Estimated by a model fitted to DFT

- Al3Sc(111)/NbC(110) (rock salt type) interface: surrogate r2SCAN+rVV10 (remark: this method has passed no lab check, and failed one on pairs that react) work of separation 3.4 J/m²
- cubic Li(110) on top of cubic RuGe(100): surrogate r2SCAN+rVV10 (remark: this method failed a lab check: work of separation) work of separation 2.1 J/m²
- cubic Na(110) on top of tetragonal Hf2Si(211): surrogate r2SCAN+rVV10 work of separation 1.2 J/m²
- hexagonal MoN(11-20) on top of cubic V3Si(111): surrogate r2SCAN+rVV10 work of separation 4.6 J/m²
- orthorhombic SrRuO3(100) on top of cubic LiZnP(110): surrogate r2SCAN+rVV10 (remark: this method failed a lab check: work of separation) work of separation 1.7 J/m²
- cubic CuS2(100) on top of hexagonal YCu5(10-10): surrogate r2SCAN+rVV10 work of separation 2.8 J/m²
- Fd-3m LaRh2(110) on P63/mmc Ti2InN(0001): surrogate r2SCAN+rVV10 work of separation 4.3 J/m²
- tetragonal AlGaAs2(100) [zincblende (110)] on top of cubic LiBr(110): surrogate r2SCAN+rVV10 work of separation 0.8 J/m²
- hexagonal Zn(0001) on top of orthorhombic TiB(101): surrogate r2SCAN+rVV10 work of separation 3.2 J/m²
- tetragonal Nb4N5(100) on top of rhombohedral PtCoO2(01-12): surrogate r2SCAN+rVV10 work of separation 2.1 J/m²
- cubic Tl2PtCl6(111) on top of hexagonal InN(0001)A: surrogate r2SCAN+rVV10 work of separation 1.2 J/m²
- Cu(111)/N-terminated Ti3AlN(001) (antiperovskite type) interface: surrogate r2SCAN+rVV10 (remark: this method has passed no lab check, and failed one on pairs that react) work of separation 2.6 J/m²